Surrogate-model predictions

surrogate HSE06 predicts that a nearest-neighbor pair of a Li_B substitution and F substituting for N in bulk hexagonal BN (remark: shallow levels aren't counted) has a E(0/-1) − E_VBM of 3.56 eV.
ML-predicted HSE06 predicts that an extra Be atom between lattice sites immediately neighbouring one Be atom in an interstitial position in α-Al2O3 (remark: shallow levels aren't counted) has a location of ε(+4/+2) above the valence band edge of 4.49 eV.
ML-HSE06 predicts that Si on O's site next to Ti on Al's site in rhombohedral LaAlO3 (remark: shallow levels aren't counted) has a transition level for +5/+3 relative to the VBM of 2.21 eV.
ML-estimated HSE06 predicts that the Ca_Zr-Re_Zr pair in m-ZrO2 (remark: shallow levels aren't counted) has a thermodynamic -2/-3 level above the valence band of 5.13 eV.
ML-HSE06 predicts that one Lu atom in place of a host Ga atom directly beside interstitial Cr in β-Ga2O3 (remark: shallow levels aren't counted) has an energy of the +2/+1 transition above the valence band top of 2.74 eV.
ML-estimated HSE06 predicts that a C vacancy beside Au on the C site in 4H-SiC [P63mc] (remark: shallow levels aren't counted) has a transition level above valence band (+1/0) of 1.53 eV.
surrogate HSE06 hybrid DFT gives vanadium at an interstitial site complexed with a Lu dopant on a Hf site in HfO2 [Pca21] (remark: shallow levels aren't counted) a trap level Et − Ev (3+/2+) of 0.23 eV.
surrogate DFT-HSE06 predicts that an interstitial vanadium atom complexed with a Ge vacancy in germanium (Ge) (remark: shallow levels aren't counted) has a double acceptor level (-2/-1) above E$_v$ of 0.66 eV.
surrogate HSE06 predicts that the nearest-neighbour pair of the As_Ga substitutional defect and Mn on the Ga sublattice in wurtzite GaN (remark: shallow levels aren't counted) has a 0/-1 charge-state transition energy above the VBM of 2.95 eV.
surrogate HSE06 gives the As_Se substitutional defect immediately neighbouring a single P atom replacing Se in zinc-blende ZnSe (remark: shallow levels aren't counted) a +1/0 level, VBM-referenced of 0.21 eV.
ML-estimated HSE06 predicts that the 1NN complex of substitutional Mn on the Al site with P on the Al sublattice in w-AlN (remark: shallow levels aren't counted) has a +1/-1 level relative to the VBM of 4.34 eV.
ML-predicted HSE06 gives the nearest-neighbour pair of the Li interstitial and As on the Si sublattice in quartz (SiO2) [P3221] (remark: shallow levels aren't counted) a +1/0 level relative to the VBM of 2.85 eV.